Surrogate-model predictions

ML-predicted hybrid DFT (HSE06) gives a pair made of a vacant oxygen site and an interstitial cobalt atom (Va_O–Co_i) in monoclinic hafnium(IV) oxide [P2_1/c] a binding energy of the complex for Fermi energy at the conduction band edge (positive if bound) of 1.25 eV.
estimated hybrid DFT (HSE06) predicts that a pair made of a strontium atom occupying an aluminum lattice site and an interstitial hydrogen atom (Sr_Al–H_i) in α-aluminum(III) oxide [R-3c] has a binding energy of the complex for (Sr_Al–H_i)^• formed from Sr_Al^× + H_i^• (positive if bound) of 0.66 eV.
surrogate hybrid DFT (HSE06) predicts that a pair made of a calcium atom occupying an indium lattice site and a tellurium atom occupying an oxygen lattice site (CaIn–TeO) in bixbyite diindium trioxide [Ia-3] has a binding energy of the complex for Fermi energy at mid-gap (positive if bound) of 1.43 eV.
ML-predicted hybrid DFT (HSE06) predicts that Ti on Ga's site next to interstitial H in beta-Ga2O3 [C2/m] has a binding energy of the complex for neutral defects (positive if bound) of 0.02 eV.